Estimates, from a fitted model

For each compound: ML-estimated volume per atom [Å^3]; ML-estimated ΔH_f [eV/atom]; ML-estimated melting point T_m [K]
RbAs3Pt4O12 is 15.05 -1.11 1182
Sr4Ir is 45.1 -0.16 1044
CsPdAlF6 is 15.49 -2.96 1053
La2O is 24.2 -2.05 1841
Cu3Se4 is 19.72 -0.15 805
SrRuP is 21.3 -0.92 1662
DySi2Pt2 is 16.89 -1.08 1980
Sr2PClO4 is 15.98 -3.19 1846
Sc0.06Fe0.94H3O3 [C2/m] is 8.15 -1.30 743
Y2TlHf2 is 25.7 -0.31 1707
Mn3Ge0.1N0.9O0.9 [Pm-3m] is 11.12 -0.89 1589
AlH6Br0.92F0.08O4 is 10.88 -1.52 610
K4NaMn2GaF12 is 14.60 -3.06 1089
K2Sc2PtO5 is 13.37 -2.59 1825
V4Bi2As3 is 17.96 -0.33 1368
H4C4INCl2 is 15.65 -0.10 486